Machine-learning estimates, not calculations

| compound | method | remark | work of separation [J/m²] |
|---|---|---|---|
| ThRh3(110) grown on CaCrO4(101) | estimated r²SCAN+rVV10 | this method failed a lab check: work of separation | 2.12 |
| Pm-3m LuMg(111) on P63/mmc Mg(0001) | estimated r²SCAN+rVV10 | - | 1.65 |
| Pt2Si3(0001) grown on TiSi2(010) (Cmcm) | estimated r²SCAN+rVV10 | - | 3.23 |
| P42/nmc ZrO2(100) on Pm-3m RbCaF3(110) | estimated r²SCAN+rVV10 | - | 1.56 |
| In(101)/Ca-ended CaSnO3(010) | estimated r²SCAN+rVV10 | this method failed a lab check: a work of adhesion's change between two substrates | 0.75 |
| Ag(111) grown on CuGaTe2(110) | estimated r²SCAN+rVV10 | this method failed a lab check: work of separation | 0.96 |
| Fd-3m PrPt2(100) on Fm-3m PbSe(100) | estimated r²SCAN+rVV10 | this method failed a lab check: work of separation | 1.59 |
| Pm-3m TiTc(100) on Im-3m W(111) | estimated r²SCAN+rVV10 | - | 5.85 |
| TaRu(101) grown on TaB(001) | estimated r²SCAN+rVV10 | - | 4.9 |
| Pnma LaYO3(100) on I4/mcm SrS2(112) | estimated r²SCAN+rVV10 | - | 1.43 |
| P-6m2 TaN(10-11) on P-3m1 MgBe2N2(0001) | estimated r²SCAN+rVV10 | this method failed a lab check: work of separation | 1.93 |
| BiTi8O7(010) grown on Ca2Si(001) | estimated r²SCAN+rVV10 | this method failed a lab check: work of separation | 1.57 |
| Hf(0001)/MoN(10−11) | estimated r²SCAN+rVV10 | this method has passed no lab check, and failed one on pairs that react | 4.68 |
| Na(110) grown on ScB12(100) | estimated r²SCAN+rVV10 | - | 1.52 |
| Y2C3(100) grown on ZnTe(100) | estimated r²SCAN+rVV10 | this method failed a lab check: work of separation | 1.59 |
| TiC(100) grown on RbTmO2(0001) | estimated r²SCAN+rVV10 | this method failed a lab check: work of separation | 0.29 |